# Predictions of a model fitted to DFT for known or invented materials

When a Cr_O center in trigonal Li2Pt(IO3)6 (P3, trigonal) is calculated with ML-HSE06 hybrid DFT (remark: further charges may be stable), the ε(0/−1) − E_v is 2.7 eV.

When a Li_Ca center in monoclinic CaInNbO5 (C2/c, monoclinic) is calculated with ML-DD-RSH-CAM (remark: further charges may be stable), the ε(0/−1) − E_v is 2.0 eV.